Bi3Hf4SbTe3S9 (#11) / ML-r²SCAN+rVV10 / bulk modulus: 31.4 GPa
AgIr8Pd3 (#146) / ML-DFT (r2SCAN) / bulk modulus: 286 GPa